Estimates, from a fitted model

# ML-estimated total thermal conductivity [W/(m K)]; ML-estimated formation enthalpy [eV/atom]; ML-estimated volume per atom [Å³]; ML-estimated Debye characteristic temperature [K]; ML-estimated compression modulus [GPa]
ZnSn₀.₉₉Ge₀.₀₁Sb₂ = 3.57 -0.11 31 241 53
Yb₄P₂Te₃O₁₇ = 2.45 -2.6 13.5 349 85
Mn₃Sn₂Te₆ = 1.17 -0.39 29 151 27.9
CsInCl₄ = 0.76 -1.7 33 136 11.5
AlBrO = 5.6 -2.5 18.4 321 36.7
NaCaErSb₂ = 1.89 -1.0 29 231 40.4
RbPb₂Cl₅ = 0.472 -1.5 29 147 18.6
Hg₄Te₃S = 0.65 -0.17 31 138 48.4
Ca₂Sm₃Br₁₃ = 0.55 -2.3 30 167 25.9
KBi₀.₂₅Ho₀.₇₅Se₂ = 1.03 -1.6 29 211 37.9
Sr₁.₉₉La₀.₀₁Nb₂O₇ = 1.35 -3.2 13.7 426 110
SnAsS₃ = 1.52 -0.36 23 214 22.2
Er2Zr2O7 = 1.89 -3.8 13.0 515 171
RhBrO = 9.5 -0.74 18.2 217 36.4
Ba₃Al₃Sb₅ = 1.62 -0.8 34 204 35.2
Zr₀.₉₄Hf₀.₀₆Br₃.₂₃ = 0.98 -1.6 31 147 15.1